| formula | space group | functional | remark | result |
|---|---|---|---|---|
| Ti2AlC(0001)/Cu3TaS4(100) interface | - | ML-r2SCAN+rVV10 with HSE06 band edges | this method failed a lab check | φBp 1.72 eV |
| MoO3(100)/PaIr3(111) | - | ML-r2SCAN+rVV10 | - | minimum interfacial distance 2.07 Å |
| Ag2CdLi2Ge2Te7 | Cc, no. 9 | ML-r2SCAN | - | predicted logarithmic volume derivative of the minimum direct bandgap -0.69 eV |
| BiSnLa4N | Cmcm, no. 63 | ML-r2SCAN+rVV10 | - | average interband contribution to Im(ε) in the 800–2500 nm range 17.2 |